Predictions of a model fitted to DFT (not simulated directly):

crystal & symmetry & method & B/G \\
\hline
C$_{13}$H$_{14}$BN$_3$O & P1 & ML-r²SCAN+rVV10 & 2.2 \\
Ca$_4$Ir$_2$Ni$_3$O$_{18}$Te$_3$ & P$\bar{1}$ & ML-r²SCAN+U & 2.1 \\